Estimates, from a fitted model

# ML-estimated formation enthalpy [eV/atom]; ML-estimated linear thermal expansion coefficient [10⁻⁶/K]
SrGd2Al2Sn2O11, -3.09 8.0
GdRu, -0.30 10.2
ScOs, -0.46 8.4
Ca0.3Sr0.7F2, -4.22 19.7
SrTeH4O6, -1.55 18.1
ZrF2, -3.28 11.7
LiFeSe2, -0.76 16.9
Al4Co4C5, -0.14 9.1
Zn2C, 0.15 11.7
AsBO7SmTb, -3.02 6.7
Cu0.85S0.15AsO5.5H4, -1.15 13.9
ZnBr2O6, -0.36 35.4
Nd2Ge2O7, -2.90 8.2
Cs6Nb4Se25, -0.80 26.7
BaH4Ba3, -0.47 21.1
LiH4Ga, -0.14 32.0
Ce3Sn2Co6, -0.42 12.8
KZr2F9, -3.89 13.6
Fe0.9Eu0.1Se0.963, -0.53 15.8
Sc5Ti3, -0.08 10.4
Ce3Br2RuS5, -1.93 13.2
SrZnS2, -1.69 14.2
GaH3, 0.17 27.1
Eu3Si4 (#43), -0.68 14.1
Nb2Co21B6, -0.24 10.8
Cd3Cu, -0.01 24.4
HfBr4, -1.58 28.6
Cs2MnO3 (#12), -1.84 21.2
ErTi2, -0.04 9.4
LiCd, -0.28 35.3
Na2NiO5S, -1.82 17.9
MnH4S2F2 (#12), -1.12 20.6